Note: every value here is a machine-learned estimate of the named method's result; none was calculated or measured. Some random noise has been added.

When Mn substituting for In with a vacancy left by a missing P atom as its nearest neighbour in InP (F-43m) is treated with ML-predicted HSE06, the complex binding energy (sum of the two neutral formation energies minus that of the neutral pair) is 0.08 eV.
The ML-predicted HSE06 prediction for the neutral-pair binding energy of one Re atom in place of a host Ge atom as a nearest neighbour of Nb at an interstitial site in SiGe, ordered as zinc blende (the real alloy is random) is about 2.1 eV.
The entry for the In(101)/HfO2(001) (tetragonal zirconia structure) interface after the addition of H at a dose of 1.4e15 cm^-2 (remark: this method failed a lab check: a work of adhesion's change between two substrates) records the ML-predicted r2SCAN+rVV10 separation energy per unit area (after relaxation, impurity kept on the side that minimizes the energy) as 0.3 J/m2.
Entry for Pd(001) on tetragonal zirconia-type ZrO2(101) with H at an areal density of 7.7 nm^-2 where the two meet (remark: this method failed a lab check: a work of adhesion's change between two substrates): ML-predicted r2SCAN+rVV10 interfacial work of separation (both surfaces relaxed, impurity retained by the one that binds it more strongly) = 0.90 J/m2.
According to ML-predicted HSE06, the pairing energy (isolated neutral defects minus neutral pair, positive if bound) for a single O atom replacing Ge in the first coordination shell of the B interstitial in SiGe, ordered as zinc blende (the real alloy is random) equals about 4.01 eV.
For the interfacial segregation energy for an interstitial O atom at the junction of amorphous Lu0.8Nb0.2O1.7 and Ge(001) (remark: an idealized interface; a learned potential made the glass), the ML-predicted r2SCAN value is about -1.1 eV.
Estimated incremental binding energy (separate cluster and interstitial minus the combined complex, all neutral) for the complex formed when the Ta_i defect joins a cluster of one In substituted next to a vacancy in Si (Fd-3m) (ML-predicted HSE06): 2.4 eV.
Based on ML-predicted r2SCAN, the interfacial work of separation (both surfaces relaxed, impurity retained by the one that binds it more strongly) for the Al3Sc(111)/MgF2(110) (rutile structure) junction incorporating C impurities at 5.9e14 cm⁻² (remark: not checked against measurements) is estimated at 0.75 J/m2.
The predicted relaxed work of separation (impurity left on the energetically preferred surface) for Au(111) bonded to B-type pentoxide-type Nb2O5(111) with 0.57 ML of B in between (remark: this method failed a lab check: a work of adhesion's change between two substrates), using ML-predicted r2SCAN+rVV10, is 1.5 J/m2.
Q: What is the ML-predicted r2SCAN segregation energy (negative when the best interface site is more stable than a site inside the semiconductor) for TaNi2 (relaxed from COD 1522278) on SiGe(001) with the Nb_i defect at the interface (remark: an idealized interface)? A: -1.9 eV.
The binding energy (energy released when two neutral defects form a neutral pair) that ML-predicted HSE06 assigns to the 1NN complex of one Zr atom in an interstitial position with S occupying one Te site in CdTe is 0.3 eV.
For an interstitial Hf atom directly beside Cl on the O sublattice in Y2O3 (Ia-3), the defect binding energy (pair and separate parts all uncharged, positive means bound) at the ML-predicted HSE06 level of theory is -0.6 eV.
For the Ti(0001)/VSi-ended A15-type V3Si(001) interface after the addition of 1.8e14 atoms/cm² of Al (remark: not checked against measurements), the relaxed adhesion energy (work per area to split the interface, minimized over which surface keeps the impurity) at the ML-predicted r2SCAN level of theory is 4.08 J/m2.
The value we adopt for the ML-predicted r2SCAN+rVV10 relaxed interfacial work of separation of the interface between Ag(111) and ZrN(001) (rock salt structure) containing 2/3 ML of Mn (remark: this method has passed no lab check, and failed one on pairs that react) is 2.9 J/m2.
The dopant segregation energy (positive if the dopant prefers the semiconductor interior to every interface site) obtained with ML-predicted r2SCAN for the Pt_i defect at the plane of contact between amorphous In0.9P0.1O1.6 and Si(001) (remark: an idealized interface; a learned potential made the glass) is -1.00 eV.
Evaluating the pair dissociation energy (energy needed to split the neutral pair into isolated neutral defects) for a complex of Ni at a site normally held by Mo and one Ni atom in place of a host Mo atom at nearest-neighbour separation in monolayer MoS2 with ML-predicted HSE06 gives 1.3 eV.
The complex binding energy (sum of the two neutral formation energies minus that of the neutral pair) that ML-predicted HSE06 assigns to BN (P63/mmc) with substitutional Br on the N site sitting right next to one Zr atom in an interstitial position is 1.9 eV.
